ML-r²SCAN+rVV10 predicts that glassy Si₂₉As₈Te₁₉Se₄₄ (at.%) (remark: a learned potential made the glass) has a formation energy E_f of -0.23 eV/atom.
ML-r²SCAN+rVV10 predicts that glassy Al₄Se₉₆ (at.%) (remark: a learned potential made the glass) has a formation energy E_f of 0.02 eV/atom.
ML-r²SCAN+rVV10 predicts that glassy Si₉₃As₇ (at.%) (remark: a learned potential made the glass) has a formation energy E_f of 0.18 eV/atom.
ML-r2SCAN meta-GGA gives amorphous Co58Fe23B19 (remark: a learned potential made the glass) a formation energy E_f of 0.02 eV/atom.